Estimates, from a fitted model

Columns: ML-estimated formation enthalpy per atom [eV/atom]; ML-estimated Debye θ [K]; ML-estimated melting point [K]; ML-estimated thermal conductivity λ [W/(cm K)]; ML-estimated Vickers hardness H_V [GPa]
Cd<sub>2</sub>Te (I4/mmm, No. 139), -0.23, 146, 840, 0.0323, 0.67
Cl<sub>6</sub>LaNaRb<sub>2</sub> (Fm-3m, No. 225), -2.44, 189, 990, 0.0080, 0.67
Ir<sub>2</sub>Rh<sub>15</sub>Se<sub>15</sub>, -0.37, 270, 1400, 0.051, 4.76
Ni2Sn11, -0.13, 220, 640, 0.279, 1.77
MnRh6Se11, -0.51, 244, 1300, 0.0244, 4.33
K<sub>4</sub>O<sub>12</sub>Ti<sub>5</sub>, -3.01, 473, 1500, 0.0309, 5.3
AlMn<sub>2</sub>, -0.20, 576, 1500, 0.204, 6.4
Au4Gd, -0.51, 167, 1500, 0.338, 1.72
CeNb<sub>2</sub>O<sub>7</sub>, -3.13, 432, 1700, 0.0240, 7.2
BiS<sub>0.84</sub>Se<sub>0.16</sub>I, -0.39, 135, 810, 0.0063, 0.76
Ga<sub>6</sub>Gd, -0.35, 284, 930, 0.191, 3.30
BaCl<sub>2</sub>O<sub>6</sub>, -0.89, 234, 620, 0.0156, 1.12
GaOs, -0.13, 338, 2000, 0.404, 3.98
Ru<sub>0.2</sub>Rh<sub>0.8</sub>S<sub>1.95</sub>, -0.54, 340, 1400, 0.055, 7.5
As<sub>2</sub>Cs<sub>3</sub>FeO<sub>8</sub>, -1.83, 241, 1100, 0.0165, 2.87
Ca<sub>4</sub>Hf<sub>2</sub>NdO<sub>12</sub>P, -3.55, 484, 2400, 0.0183, 8.4
BiCu<sub>2</sub>, 0.07, 220, 900, 0.374, 2.79
AgF<sub>15</sub>MgRb<sub>3</sub>Yb<sub>3</sub>, -3.62, 278, 1100, 0.0146, 3.30
In2Pt2O7, -1.23, 420, 1700, 0.124, 12.1
NiSnO3, -1.67, 507, 2100, 0.103, 8.1
Y<sub>0.6</sub>Ta<sub>0.4</sub>B<sub>5.9</sub>, -0.39, 795, 2600, 0.391, 29.9
Cu<sub>2</sub>MgY, -0.21, 275, 1000, 0.303, 3.45
Mn<sub>0.95</sub>Ga<sub>0.05</sub>O, -2.00, 505, 1900, 0.059, 4.71
BaO<sub>7</sub>P<sub>2</sub>Rb<sub>2</sub> (C2/c, No. 15), -2.83, 288, 1300, 0.0117, 2.40